| formula | symmetry | theory | estimated bandgap energy [eV] |
|---|---|---|---|
| Ra2VO3 | P-3m1, trigonal | ML-DFT (r2SCAN) | 0.51 |
| Co3Cu2Al8 | Cmmm | ML-DFT (r2SCAN) | 0.00 |